| formula | method | remark | CBO (second layer − the first layer) [eV] |
|---|---|---|---|
| KNbO3/YLuO3 on Sr0.5Ca0.5ZrO3(001) | an ML model of a dielectric-dependent hybrid + spin-orbit coupling | this method failed a lab check | 3.70 |
| Ba0.5Ca0.5Sn0.5Ti0.5O3–CaxPb1−xSnO3 (x = 0.5) heterointerface, strained to BiSc0.25In0.75O3 (001) | an ML model of a dielectric-dependent hybrid + spin-orbit coupling | this method failed a lab check | -0.65 |
| BiScO3–KNbO3 heterointerface, strained to LaScO3 (001) | an ML model of a dielectric-dependent hybrid + spin-orbit coupling | this method failed a lab check | -1.12 |
| β-Al0.5Ga1.5O3/β-Al0.25In0.25Ga1.5O3 on β-Al1.5In0.5O3(010) | an ML model of a dielectric-dependent hybrid + spin-orbit coupling | this method failed a lab check | -0.50 |
| YLuO3–KNbO3 heterointerface, strained to SrZrO3 (001) | an ML model of a dielectric-dependent hybrid + spin-orbit coupling | this method failed a lab check | -3.57 |
| YScO3–SrSnO3 heterointerface, strained to SrTiO3 (001) | an ML model of a dielectric-dependent hybrid + spin-orbit coupling | this method failed a lab check | -2.95 |
| PbGeO3/SrHf0.25Ge0.75O3 on PbSnO3(001) | an ML model of a dielectric-dependent hybrid + spin-orbit coupling | this method failed a lab check | 2.42 |
| BaxSr1−xHfO3 (x = 0.5)–BaxCa1−xZrO3 (x = 0.5) heterointerface, strained to Y0.5Bi0.5Sc0.75Lu0.25O3 (001) | an ML model of a dielectric-dependent hybrid + spin-orbit coupling | this method failed a lab check | -0.44 |
| Sr0.5Pb0.5SnO3/NaTa0.5Sb0.5O3 on SrZr0.5Sn0.5O3(001) | an ML model of a dielectric-dependent hybrid + spin-orbit coupling | this method failed a lab check | 0.43 |
| β-Al0.75In0.5Ga0.75O3–β-(AlxIn1−x)2O3 (x = 0.75) heterointerface, strained to β-Ga2O3 (010) | an ML model of a dielectric-dependent hybrid + spin-orbit coupling | this method failed a lab check | 0.88 |
| KTaxSb1−xO3 (x = 0.5)–LaGaxSc1−xO3 (x = 0.5) heterointerface, strained to K0.5Ag0.5NbO3 (001) | an ML model of a dielectric-dependent hybrid + spin-orbit coupling | this method failed a lab check | 1.93 |
| β-Al1.5Ga0.5O3/β-In0.25Ga1.75O3 on β-Al0.75In0.25GaO3(−201) | an ML model of a dielectric-dependent hybrid + spin-orbit coupling | this method failed a lab check | -1.24 |
| β-(AlxGa1−x)2O3 (x = 0.625)–β-Ga2O3 heterointerface, strained to β-Al0.75In0.5Ga0.75O3 (−201) | an ML model of a dielectric-dependent hybrid + spin-orbit coupling | this method failed a lab check | -1.00 |
| AgTaxNb1−xO3 (x = 0.5)–CaSnO3 heterointerface, strained to PbSnO3 (001) | an ML model of a dielectric-dependent hybrid + spin-orbit coupling | this method failed a lab check | 0.50 |
| LaYO3–Y0.5Bi0.5Al0.25Lu0.75O3 heterointerface, strained to KTaO3 (001) | an ML model of a dielectric-dependent hybrid + spin-orbit coupling | this method failed a lab check | -1.81 |
| β-AlxIn1−xGaO3 (x = 0.75)–β-(InxGa1−x)2O3 (x = 0.25) heterointerface, strained to β-Al0.25Ga1.75O3 (−201) | an ML model of a dielectric-dependent hybrid + spin-orbit coupling | this method failed a lab check | -0.71 |